Properties predicted by machine learning.

compound & space group & case & functional & adsorption energy of CH3 by RPBE [eV] \\
\hline
tetragonal ZrMnV$_{3}$Bi & P4/mmm, #123 & (112)-oriented surface & ML-RPBE & -0.03 \\